Neural-network predictions for real and hypothetical materials (not simulated directly)

| formula | symmetry | method | effective mass of holes [m_0] |
|---|---|---|---|
| monoclinic CsK3NaTe4F21 | C2/c, #15 | ML-r2SCAN | 13.4 |
| monoclinic C14H11N3O5 | C2, #5 | ML-r2SCAN+rVV10 | 8.0 |
| tetragonal Tl3Ga5Te8 | P422, #89 | ML-r2SCAN+rVV10 | 0.54 |
| monoclinic Mg4CdS5 | C2/m, #12 | ML-r2SCAN+rVV10 | 0.93 |